These calculated values have been blurred a little, so none is exact

approximate HSE06 gives a vacancy left by a missing Al atom adjacent to the H_i defect in α-Al2O3 (remark: v_Al can rearrange into a lower defect) a binding energy (positive if they attract) (between neutral defects) of 6.71 eV.
approximate HSE06 predicts that Ta on Hf's site next to a vacancy of Hf in Hf0.5Zr0.5O2 in hafnia's polar orthorhombic form, with Hf and Zr in alternate (001) planes (remark: the host may rearrange around Ta_Hf–v_Hf(0); the host may rearrange around v_Hf(-1); v_Hf can rearrange into a lower defect) has a defect-pair binding energy for Ta_Hf(+1) + v_Hf(-1) → Ta_Hf–v_Hf(0) of 0.29 eV.
approximate HSE06 gives C on the O site paired with La replacing a Zr atom in monoclinic ZrO2 [P21/c] (remark: the host may rearrange around C_O–La_Zr(+5); C_O–La_Zr(+5) may not be converged) a E(+5/+3) − E_VBM of 2.6 eV.
approximate r2SCAN predicts that the Zr interstitial in the +4 charge state in polar orthorhombic HfO2 (remark: r2SCAN's barrier changed by +0.48 eV from the smaller supercell to the larger, so it may not be converged in the cell's size) has a long-range migration barrier (along [0 0 1]) of 3.11 eV.
approximate HSE06 predicts that a fluorine atom at an interstitial site in fluorite CaF2 has a transition level above valence band (0/-1) of 2.01 eV.
approximate HSE06 gives the H interstitial immediately neighbouring P at a site normally held by N in hexagonal GaN a complex binding energy with E_F at the conduction band's bottom of 0.46 eV.
approximate HSE06 predicts that the O_P-H_i pair in zinc-blende GaP has a +2/0 charge-state transition energy above the VBM of 0.53 eV.
approximate HSE06 gives Cl on C's site next to Ti on Si's site in 4H-SiC an association energy for Cl_C(+1) + Ti_Si(0) → Cl_C–Ti_Si(+1) of 1.31 eV.
approximate HSE06 gives bismuth in place of one silicon atom beside an Al_Si substitution in diamond cubic Si [Fd-3m] an equilibrium binding energy at mid-gap of 0.46 eV.
approximate r2SCAN gives vacancy-assisted Pd on W sites (with V_W) in W (bcc) a migration barrier (in all three dimensions) of 2.44 eV.
approximate HSE06 gives one S atom in place of a host As atom with the V_Ga defect as its nearest neighbour in In0.5Ga0.5As, with In and Ga in alternate (001) planes (the real alloy is mostly random) (remark: S_As–v_Ga(0) may not be converged; v_Ga can rearrange into a lower defect) a fixed-charge binding energy (q = 0) of 0.81 eV.
approximate HSE06 predicts that the first-neighbour pair formed by a single As atom replacing C and As occupying one C site in C [Fd-3m] (remark: As_C–As_C(-1) has rearranged away from the named sites; the host may rearrange around As_C–As_C(-1); As_C–As_C(-1) may not be converged) has a binding energy (positive if they attract) (Fermi level at the conduction band's bottom) of 2.01 eV.
approximate HSE06 gives mobile interstitial N, q = +3 in SnO2 [P42/mnm] (rutile) an activation energy for migration (along [0 0 1]) of 0.51 eV.
approximate HSE06 gives Hf in place of one Al atom paired with Li in place of one Al atom in 2H-AlN a 0/-1 thermodynamic level (from VBM) of 1.01 eV.
approximate HSE06 predicts that Mg on Ti's site next to a vacancy of O in rutile TiO2 (remark: sensitive to the host's soft mode) has a ε(0/-1) referenced to the valence band edge of 2.76 eV.
approximate r2SCAN gives the +4 state of interstitial Zr in Sc2O3 [Ia-3] (bixbyite) a long-range migration barrier (in all three dimensions) of 2.56 eV.
approximate r2SCAN predicts that Co atom at an interstitial site in the +1 charge state in BN (hexagonal, unpaired electrons: 2) has a kinetic barrier to long-range diffusion (within the (0 0 1) plane) of 1.26 eV.
approximate HSE06 predicts that a complex of substitutional Ge on the Y sublattice and N at an O site in C-type Y2O3 (remark: Ge_Y–N_O(+5) may not be converged) has a thermodynamic charge transition level (+5/+4) from the valence band of 0.31 eV.
approximate HSE06 predicts that mobile interstitial C carrying total charge -2 in La2O3 [P-3m1] (hexagonal) has an activation energy for migration (within the (0 0 1) plane) of 1.54 eV.
approximate HSE06 gives a H_i interstitial beside P in place of one Si atom in hafnon, HfSiO4 (remark: some electrons of P_Si–H_i(-4) may be the host's own; some electrons of P_Si(-3) may be the host's own) a fixed-charge binding energy for P_Si(-3) + H_i(-1) → P_Si–H_i(-4) of -0.24 eV.
approximate HSE06 gives S at a site normally held by O adjacent to Fe at a site normally held by Ga in β-Ga2O3 (remark: Fe_Ga–S_O(+6) may not be converged; the host may rearrange around Fe_Ga–S_O(+6); S_O(+4) may not be converged; the host may rearrange around S_O(+4)) a binding energy at E_F = the host's own trapped hole's level of 0.82 eV.
approximate HSE06 gives Mg on Si's site next to a vacancy of N in β-Si3N4 a binding energy (positive if they attract) (Mg_Si(-2) + v_N(0) → Mg_Si–v_N(-2)) of 1.22 eV.
approximate HSE06 predicts that a V_Ge vacancy beside N at a Ge site in germanium has a binding energy (positive if they attract) (Fermi level at the conduction band's bottom) of 0.95 eV.
approximate HSE06 predicts that In on Ga's site next to a vacancy of As in zinc-blende GaAs (remark: v_As can rearrange into a lower defect) has a pair binding energy (In_Ga(0) + v_As(-1) + e⁻ → In_Ga–v_As(-2)) of 0.86 eV.